Learned estimates of DFT results for known or invented materials.

ML-DFT (r2SCAN) run on MoCa2O3 (Cmce), neutral Vac_O defect, in the oxygen-rich limit finished: defect formation energy = 5.7 eV
ML-DFT (r2SCAN) run on Ru2Zn2NbMn2Ta (P63mc), neutral Vac_Zn defect, in the zinc-rich limit finished: defect formation energy = 1.9 eV
ML-DFT (r2SCAN) run on InMg (P6/mmm), neutral Vac_Mg defect, in the magnesium-rich limit finished: defect formation energy = 0.5 eV
ML-DFT (r2SCAN) run on Fe5Pt6In (Immm), neutral Fe vacancy, Fe-rich finished: defect formation energy = 1.0 eV
ML-r2SCAN+rVV10 run on AlMn2AgTe4 (I-42m), neutral Vac_Al defect, in the aluminum-rich limit finished: defect formation energy = 3.5 eV
ML-DFT (r2SCAN) run on Sn3Sr (R-3m), neutral Vac_Sn defect, in the tin-rich limit finished: defect formation energy = 0.5 eV
ML-DFT (r2SCAN) run on CeGa8Ge2BiSb2Te2 (I-42m), neutral Vac_Ga defect, in the gallium-rich limit finished: defect formation energy = 1.6 eV
ML-r2SCANh run on VBeLiO4 (I-4), neutral Va_O defect, in the oxygen-rich limit finished: defect formation energy = 5.7 eV
ML-DFT (r2SCAN) run on Ca3SiMo2N3 (P21/m), neutral Vac_N defect, in the nitrogen-rich limit finished: defect formation energy = 3.0 eV
ML-r2SCAN+U run on ZnLu2SrO5 (P21), neutral Vac_O defect, in the oxygen-rich limit finished: defect formation energy = 5.3 eV
ML-DFT (r2SCAN) run on HfTaC (Pnma), neutral Vac_C defect, in the carbon-rich limit finished: defect formation energy = 3.2 eV
ML-DFT (r2SCAN) run on Li3GeBO5 (P21/c), neutral O vacancy, O-rich finished: defect formation energy = 4.0 eV
ML-DFT (r2SCAN) run on Co4N (R-3m), neutral Co vacancy, Co-rich finished: defect formation energy = 0.7 eV
ML-DFT (r2SCAN) run on Ir2Ni3 (R-3m), neutral Vac_Ir defect, in the iridium-rich limit finished: defect formation energy = 1.7 eV
ML-r2SCAN+rVV10 run on YRbTe2 (P-421m), neutral Te vacancy, Te-rich finished: defect formation energy = 4.3 eV
ML-DFT (r2SCAN) run on UK2Te2Se (C2/m), neutral Vac_K defect, in the potassium-rich limit finished: defect formation energy = 2.6 eV